{"formula": "K2 Pb1 Se4 Ti1", "sg": "I-4, tetragonal", "xc": "ML-r²SCAN+rVV10 shifted to the HSE06 gap", "real refractive index (589 nm)": 2.80}
{"formula": "C17 O4 Rb16 S1", "sg": "Cc, monoclinic", "xc": "ML-r²SCAN+rVV10 shifted to the HSE06 gap", "real refractive index (589 nm)": 1.87}
{"formula": "Y2TiS5", "sg": "C2/c", "xc": "ML-r²SCAN shifted to the HSE06 gap", "real refractive index (589 nm)": 3.58}
{"formula": "As1 Dy1 Na2 O8 W1", "sg": "Ibca, orthorhombic", "xc": "ML-r²SCAN shifted to the HSE06 gap", "real refractive index (589 nm)": 1.76}